Surrogate-model predictions (not first-principles results)

ML-r2SCAN+rVV10 run on amorphous Bi-doped Sc2O3 (12 cation % Bi) (remark: a learned potential made the glass) finished: mass density ρ_m = 4.73 g/cm^3
ML-r2SCAN run on amorphous Ti-Co-B-Mo (31 at.% Co, 15 at.% B and 13 at.% Mo, balance Ti) (remark: a learned potential made the glass) finished: mass density ρ_m = 6.74 g/cm^3
ML-r2SCAN+rVV10 run on amorphous LaKON (29.5 at.% La, 19.7 at.% K, 44.2 at.% O and 6.6 at.% N) (remark: a learned potential made the glass) finished: mass density ρ_m = 5.07 g/cm^3
ML-r2SCAN+rVV10 run on amorphous Sn78As22 oxide (remark: a learned potential made the glass) finished: mass density ρ_m = 6.04 g/cm^3
ML-r2SCAN run on amorphous Mn72Al13B15 (remark: a learned potential made the glass) finished: mass density ρ_m = 5.47 g/cm^3
ML-r2SCAN+rVV10 run on amorphous germanium barium oxide (Ge0.7Ba0.3O1.7) (remark: a learned potential made the glass) finished: mass density ρ_m = 4.65 g/cm^3
ML-r2SCAN+rVV10 run on amorphous As-Se-Ge (28 at.% Se and 26 at.% Ge, balance As) (remark: a learned potential made the glass) finished: mass density ρ_m = 4.71 g/cm^3
ML-r2SCAN+rVV10 run on amorphous Sn61Zr29Ga10 oxide (remark: a learned potential made the glass) finished: mass density ρ_m = 6.12 g/cm^3
ML-r2SCAN+rVV10 run on amorphous Ti-Hf-O (cation ratio Ti:Hf = 59:41) (remark: a learned potential made the glass) finished: mass density ρ_m = 6.34 g/cm^3
ML-r2SCAN+rVV10 run on amorphous Sb96Ca4 oxide (remark: a learned potential made the glass) finished: mass density ρ_m = 5.61 g/cm^3
ML-r2SCAN+rVV10 run on amorphous ITZO (In:Zn:Sn = 56:36:8) (remark: a learned potential made the glass) finished: mass density ρ_m = 6.52 g/cm^3
ML-r2SCAN+rVV10 run on amorphous Se-Si-S (38 at.% Si and 11 at.% S, balance Se) (remark: a learned potential made the glass) finished: mass density ρ_m = 3.02 g/cm^3
ML-r2SCAN+rVV10 run on amorphous Te-Ti-Sb (32 at.% Ti and 10 at.% Sb, balance Te) (remark: a learned potential made the glass) finished: mass density ρ_m = 5.36 g/cm^3
ML-r2SCAN+rVV10 run on amorphous Ge41As13Te46 (remark: a learned potential made the glass) finished: mass density ρ_m = 5.38 g/cm^3
ML-r2SCAN run on amorphous Ni48Co22O30 (remark: a learned potential made the glass) finished: mass density ρ_m = 7.24 g/cm^3
ML-r2SCAN run on amorphous Zr4Nb (remark: a learned potential made the glass) finished: mass density ρ_m = 6.84 g/cm^3
ML-r2SCAN run on amorphous Sn72B28 (remark: a learned potential made the glass) finished: mass density ρ_m = 5.87 g/cm^3
ML-r2SCAN+rVV10 run on amorphous AlHfGeON (16.5 at.% Al, 16.9 at.% Hf, 5 at.% Ge, 48.1 at.% O and 13.6 at.% N) (remark: a learned potential made the glass) finished: mass density ρ_m = 6.68 g/cm^3
ML-r2SCAN+rVV10 run on amorphous Se-In (3 at.% In, balance Se) (remark: a learned potential made the glass) finished: mass density ρ_m = 4.28 g/cm^3
ML-r2SCAN+rVV10 run on amorphous hafnium aluminum silicon oxide (Hf0.66Al0.28Si0.06O1.86) (remark: a learned potential made the glass) finished: mass density ρ_m = 7.67 g/cm^3
ML-r2SCAN+rVV10 run on amorphous hafnium silicon aluminum oxide (Hf0.41Si0.37Al0.22O1.89) (remark: a learned potential made the glass) finished: mass density ρ_m = 5.43 g/cm^3
ML-r2SCAN+rVV10 run on amorphous AlLaON (31.4 at.% Al, 11.6 at.% La, 41.6 at.% O and 15.4 at.% N) (remark: a learned potential made the glass) finished: mass density ρ_m = 4.26 g/cm^3
ML-r2SCAN+rVV10 run on amorphous zirconium niobium barium oxide (Zr0.45Nb0.33Ba0.22O1.945) (remark: a learned potential made the glass) finished: mass density ρ_m = 5.12 g/cm^3
ML-r2SCAN+rVV10 run on amorphous zirconium scandium silicon titanium oxide (Zr0.45Sc0.23Si0.19Ti0.13O1.885) (remark: a learned potential made the glass) finished: mass density ρ_m = 4.33 g/cm^3